Surrogate-model predictions

## cubic ZrN (100)/monoclinic HfO$_2$ (11-1)
ML-predicted r2SCAN+rVV10 results
remark: this method failed a lab check: work of separation
work of separation: 1.7 J/m^2

## orthorhombic TiGe$_2$ (010)/L12 HfIr$_3$ (111)
ML-predicted r2SCAN+rVV10 results
work of separation: 3.9 J/m^2

## orthorhombic Ca$_3$SiO (100)/tetragonal Si$_3$Ge (112) [diamond structure (110)]
ML-predicted r2SCAN+rVV10 results
work of separation: 1.8 J/m^2

## tetragonal Ti$_5$Se$_4$ (110)/hexagonal Ti (10-10)
ML-predicted r2SCAN+rVV10 results
work of separation: 2.3 J/m^2